Output of a DFT surrogate for possibly hypothetical materials (not calculations):

Cr5Si2 [I4/mmm]
functional: ML-r²SCAN, quasi-harmonic to first order
mean linear thermal expansion at 300 K by r2SCAN: 10.8 10⁻⁶/K

amorphous Hf60Al34Cu6 oxide
functional: ML-r²SCAN+rVV10
remark: a learned potential made the glass
formation energy: -3.49 eV/atom